Surrogate-model predictions

surrogate r2SCAN+rVV10 predicts that orthorhombic BaH2 (001)/orthorhombic Ag2BaSnS4 (010) has an interface separation energy of 0.58 J m⁻². surrogate r2SCAN+rVV10 gives tetragonal MoO2 (100)/orthorhombic SrSi6N8 (100) (remark: this method failed a lab check: work of separation) an interface separation energy of 2.83 J m⁻².